Machine-learning estimates, not calculations

At the ML-estimated HSE06 level, the Hf_W substitutional defect and Li at a site normally held by W on neighbouring sites in 2H-WS2 [P63/mmc] shows a defect-pair binding energy for Hf_W(-1) + Li_W(-1) → Hf_W–Li_W(-2) of 0.58 eV.
According to ML-predicted HSE06, an extra Li atom between lattice sites and one Ge atom in place of a host Ga atom on neighbouring sites in zinc-blende GaAs [F-43m] has a stabilization energy of the pair in Ge_Ga(+1) + Li_i(+1) + 2 e⁻ → Ge_Ga–Li_i(0) of -0.08 eV.
According to ML-predicted HSE06, a complex of Si substituting for Zn and the Li_Zn substitutional defect at nearest-neighbour separation in crystalline InGaZnO4, with Ga and Zn ordered in rows has a binding energy (positive if they attract) (Li_Zn(-1) + Si_Zn(+2) → Li_Zn–Si_Zn(+1)) of 0.87 eV.
At the ML-HSE06 level, an Ag_Si substitution next to interstitial iron in silicon shows a pair binding energy at total charge +1 of 0.87 eV.
At the surrogate HSE06 level, Sc on the Si site paired with interstitial F in α-quartz SiO2 shows a reaction energy gain for Sc_Si(-1) + F_i(-1) → Sc_Si–F_i(-2) of -0.43 eV.
At the estimated HSE06 level, the Mg_Al-Ni_La complex in rhombohedral perovskite LaAlO3 shows a binding energy (positive if they attract) (Mg_Al(-1) + Ni_La(0) → Mg_Al–Ni_La(-1)) of 0.35 eV.
At the ML-HSE06 level, a complex of a C_Hf substitution and Sc on the Si site in hafnon, HfSiO4 shows an equilibrium binding energy at the valence band's top of 1.2 eV.
According to ML-estimated HSE06, a vacancy left by a missing N atom in the first coordination shell of a vacant N site in wurtzite GaN [P63mc] has a stabilization energy of the pair in v_N(0) + v_N(0) → v_N–v_N(0) of 1.07 eV.
At the ML-estimated HSE06 level, a complex of As at a site normally held by C and Bi at a site normally held by C at nearest-neighbour separation in cubic diamond (C) shows a pair binding energy (As_C(+1) + Bi_C(0) → As_C–Bi_C(+1)) of -1.37 eV.
At the estimated HSE06 level, the Ga_O-F_i pair in HfZrO4 [Pc] (an ordered alloy) shows a binding energy (positive if they attract) (Ga_O(-1) + F_i(-1) → Ga_O–F_i(-2)) of 0.68 eV.
At the estimated HSE06 level, the nearest-neighbour configuration of the Zn_O substitutional defect and Be occupying one Zn site in wurtzite ZnO shows a binding energy (positive if they attract) (Be_Zn(0) + Zn_O(+1) → Be_Zn–Zn_O(+1)) of 1.12 eV.
According to surrogate HSE06, Re on Mg's site next to interstitial Co in rock-salt MgO has a binding energy of the complex formed via Re_Mg(0) + Co_i(+1) → Re_Mg–Co_i(+1) of 0.69 eV.